compound  method  remark  electron barrier from the first layer into the second [eV]
InP0.5625Sb0.4375/In0.125Ga0.875As0.3125Sb0.6875 on InAs0.5625P0.4375(001)  ML-HSE06 with spin–orbit coupling  this method failed a lab check  0.11
GaSb₀.₆₂₅As₀.₃₇₅/Ga₀.₅Al₀.₅Sb, coherently strained to (001)-oriented InP  ML-HSE06 with spin–orbit coupling  this method failed a lab check  0.32
Cd₀.₂₅Mg₀.₇₅S₀.₄₃₇₅Se₀.₅₆₂₅/Mg₀.₇₅Hg₀.₂₅Se, coherently strained to (001)-oriented ZnTe  ML-HSE06 with spin–orbit coupling  this method failed a lab check  -0.50
Ga₀.₇₅In₀.₂₅As/Ga₀.₆₂₅Al₀.₃₇₅As, coherently strained to (110)-oriented Ge  ML-HSE06 with spin–orbit coupling  this method failed a lab check  0.49
In₀.₅Al₀.₀₆₂₅Ga₀.₄₃₇₅As/Zn₀.₁₂₅Cd₀.₂₅Mg₀.₆₂₅Se, coherently strained to (001)-oriented InP  ML-HSE06 with spin–orbit coupling  this method failed a lab check  0.58
InAs/Al₀.₆₂₅Ga₀.₃₇₅As₀.₆₈₇₅Sb₀.₃₁₂₅, coherently strained to (110)-oriented GaSb  ML-HSE06 with spin–orbit coupling  this method failed a lab check  0.75
In₀.₂₅Al₀.₆₈₇₅Ga₀.₀₆₂₅P/GaAs, coherently strained to (001)-oriented GaAs  ML-HSE06 with spin–orbit coupling  this method failed a lab check  0.06
In0.5625Ga0.4375As/In0.5Al0.375Ga0.125As on In0.5Al0.5As(001)  ML-HSE06 with spin–orbit coupling  this method failed a lab check  0.39
Ge₀.₉₃₇₅Si₀.₀₆₂₅/Ge, coherently strained to (001)-oriented ZnSe  ML-HSE06 with spin–orbit coupling  this method failed a lab check  0.01
In₀.₂₅Ga₀.₇₅As₀.₆₈₇₅Sb₀.₃₁₂₅/ZnSe, coherently strained to (001)-oriented In₀.₇₅Al₀.₂₅As  ML-HSE06 with spin–orbit coupling  this method failed a lab check  0.38
In0.375Al0.375Ga0.25P0.9375Sb0.0625/Si0.1875Ge0.75Sn0.0625 on Si0.03Ge0.97(001)  ML-HSE06 with spin–orbit coupling  this method failed a lab check  -0.09
In₀.₃₁₂₅Ga₀.₆₈₇₅As₀.₁₂₅Sb₀.₈₇₅/In₀.₈₁₂₅Al₀.₁₈₇₅As₀.₁₂₅P₀.₅₆₂₅Sb₀.₃₁₂₅, coherently strained to (001)-oriented InP  ML-HSE06 with spin–orbit coupling  this method failed a lab check  -0.17
In₀.₇₅Al₀.₂₅As₀.₇₅Sb₀.₂₅/AlSb, coherently strained to (001)-oriented InP₀.₆₂₅Sb₀.₃₇₅  ML-HSE06 with spin–orbit coupling  this method failed a lab check  1.05
InP₀.₃₇₅As₀.₆₂₅/Al₀.₇₅Ga₀.₂₅As₀.₂₅Sb₀.₇₅, coherently strained to (110)-oriented InP  ML-HSE06 with spin–orbit coupling  this method failed a lab check  0.76
Ga₀.₆₈₇₅Al₀.₃₁₂₅As/AlP₀.₆₈₇₅As₀.₃₁₂₅, coherently strained to (001)-oriented GaP₀.₇₅Sb₀.₂₅  ML-HSE06 with spin–orbit coupling  this method failed a lab check  -0.51
InP/Al₀.₆₂₅Ga₀.₃₇₅As₀.₃₁₂₅Sb₀.₆₈₇₅, coherently strained to (001)-oriented InP  ML-HSE06 with spin–orbit coupling  this method failed a lab check  0.71
Zn0.5Cd0.5Se/InP on InP(001)  ML-HSE06 with spin–orbit coupling  this method failed a lab check  0.03
Ga₀.₆₂₅Al₀.₃₇₅As/In₀.₂₅Al₀.₆₂₅Ga₀.₁₂₅As, coherently strained to (001)-oriented In₀.₂₅Ga₀.₇₅As  ML-HSE06 with spin–orbit coupling  this method failed a lab check  0.09
ZnTe/Ga₀.₁₂₅Al₀.₈₇₅Sb, coherently strained to (110)-oriented InP  ML-HSE06 with spin–orbit coupling  this method failed a lab check  -0.52
In₀.₂₅Ga₀.₇₅As₀.₇₅Sb₀.₂₅/GaSb₀.₇₅As₀.₂₅, coherently strained to (001)-oriented InAs  ML-HSE06 with spin–orbit coupling  this method failed a lab check  0.40
Zn₀.₅₆₂₅Cd₀.₀₆₂₅Mg₀.₃₇₅S₀.₁₂₅Te₀.₈₇₅/In₀.₆₈₇₅Ga₀.₃₁₂₅P₀.₅Sb₀.₅, coherently strained to (110)-oriented GaSb  ML-HSE06 with spin–orbit coupling  this method failed a lab check  -0.94
Ge/Al₀.₄₃₇₅In₀.₅₆₂₅As, coherently strained to (001)-oriented InP  ML-HSE06 with spin–orbit coupling  this method failed a lab check  0.27
In0.4375Ga0.5625As/GaAs0.0625Sb0.9375 on Hg0.3125Mg0.6875S(001)  ML-HSE06 with spin–orbit coupling  this method failed a lab check  0.65
AlSb₀.₁₂₅P₀.₈₇₅/Al₀.₈₇₅In₀.₁₂₅As, coherently strained to (001)-oriented GaAs  ML-HSE06 with spin–orbit coupling  this method failed a lab check  0.42